These calculated values have been blurred a little, so none is exact

{"formula": "β-N₄Si₃", "case": "magnesium–vacancy complex (Mg(Si)–v(N))", "xc": "approximate hybrid DFT (HSE06)", "(+1/-1) CTL below the CBM [eV]": 4.34}
{"formula": "sapphire (Al₂O₃)", "case": "hafnium–vacancy complex (Hf(Al)–v(O))", "xc": "approximate hybrid DFT (HSE06)", "(+1/0) CTL below the CBM [eV]": 2.09}
{"formula": "HfZrO4", "sg": "Pc", "case": "W on Hf's site, an ordered alloy", "xc": "approximate hybrid DFT (HSE06)", "remark": "some electrons of W_Hf(-3) may be the host's own", "(-1/-3) CTL below the CBM [eV]": 0.24}
{"formula": "m-O₂Zr", "case": "chlorine–scandium complex (Cl(O)–Sc(Zr))", "xc": "approximate hybrid DFT (HSE06)", "(0/-1) CTL below the CBM [eV]": 0.78}
{"formula": "α-quartz SiO2", "sg": "P3221", "case": "C on Si's site next to Ga on Si's site", "xc": "approximate hybrid DFT (HSE06)", "remark": "the host may rearrange around C_Si–Ga_Si(+1)", "(+1/0) CTL below the CBM [eV]": 7.35}
{"formula": "bixbyite In₂O₃", "sg": "No. 206", "case": "magnesium–nitrogen complex (Mg(In)–N(O))", "xc": "approximate hybrid DFT (HSE06)", "remark": "the host may rearrange around Mg_In–N_O(+4)", "(+4/+2) CTL below the CBM [eV]": 1.25}